Rough figures, taken from calculations and perturbed at random.

Within approximate r²SCAN with HSE06 band edges, the electron barrier for a Pd2Si/3C-SiC(100) stack (remark: this method failed its lab check) comes to 0.32 eV.
Going by approximate r²SCAN+rVV10 with HSE06 band edges, the electron barrier for the MoP(10-11)/LaSeF(10-10) contact (remark: this method failed a lab check: a barrier's change between two metals on one substrate) should be 0.33 eV.
The table lists the approximate r²SCAN with HSE06 band edges electron barrier for a ZrPt3/Ge(110) stack (remark: this method failed its lab check) as about 0.5 eV.
Within approximate r²SCAN with HSE06 band edges, the electron barrier for a Hf/CdSe(0001) stack (remark: this method failed a lab check: a barrier's change between two contacts on one III–V crystal; this method failed a lab check: a barrier's change between two nitrides or other such compounds on Si or Ge) comes to 0.18 eV.
For a Mg2Cu/Si(111) stack (remark: this method failed its lab check), the electron barrier expected from approximate r²SCAN with HSE06 band edges is about 0.81 eV.
Using approximate r²SCAN+rVV10 with HSE06 band edges, we find that the electron barrier for I41md NbAs(001) on Pm-3m UO3(110) (remark: this method failed a lab check: a barrier's change between two metals on one substrate) is 0.22 eV.
As for Cu(001) on Sr-ended SrSnO3(010) (orthorhombic perovskite structure), the electron barrier with approximate r²SCAN+rVV10 with HSE06 band edges comes out at about 0.17 eV.
Density functional theory with approximate r²SCAN+rVV10 with HSE06 band edges puts the electron barrier for the β-YF3-structured YF3(111)/In(101) interface at about 4.33 eV.
Approximate r²SCAN+rVV10 with HSE06 band edges electron barrier for the ThNi2(0001)/BAs(111)B contact (remark: this method failed a lab check: a barrier's change between two metals on one substrate): about 1.2 eV.
The electron barrier that approximate r²SCAN with HSE06 band edges assigns to an YCu2/ZnS(001) stack (remark: this method failed its lab check) is about 1.4 eV.
[approximate r²SCAN with HSE06 band edges] The electron barrier for a MoAl5/4H-SiC(0001) stack (remark: this method failed its lab check) is 1.3 eV.
For the electron barrier for the Mo2C(111)/YCuS2(100) contact (remark: this method failed a lab check: a barrier's change between two metals on one substrate), the approximate r²SCAN+rVV10 with HSE06 band edges value is 0.65 eV.
